Machine-learning estimates, not calculations

## film of Ta2Se(001) on Fe2B(101)
ML-predicted r²SCAN+rVV10 results
work of separation: 1 J/m²

## Pmmn Ag3Sn(001) on C2/m TaSb2(20-1)
ML-predicted r²SCAN+rVV10 results
work of separation: 1.25 J/m²

## film of ZrSe2(0001) on As2S3(010)
ML-predicted r²SCAN+rVV10 results
work of separation: 0.23 J/m²

## film of Zr5Si3(0001) on ScPt(111)
ML-predicted r²SCAN+rVV10 results
work of separation: 3.86 J/m²